Approximate values from a learned model for materials that may not exist (not simulated directly)

[ML-r2SCAN+rVV10 with HSE06 band edges] F-43m SiGe(110) on Cmcm Sr2Ta2O7(010): valence offset (film less substrate) = 4.0 eV
[ML-r2SCAN+rVV10 with HSE06 band edges] cubic indium antimonide (110) on top of orthorhombic antimony trisulfide (100): valence offset (film less substrate) = 1.2 eV
[ML-r2SCAN+rVV10 with HSE06 band edges] post-perovskite CaPtO3(011) on top of monoclinic InGa3N4(010) [wurtzite (11-20)]: valence offset (film less substrate) = -0.4 eV
[ML-r2SCAN+rVV10 with HSE06 band edges] cubic ceria(111) on top of cubic germanium(111), coincidence cell 4: valence offset (film less substrate) = -2.4 eV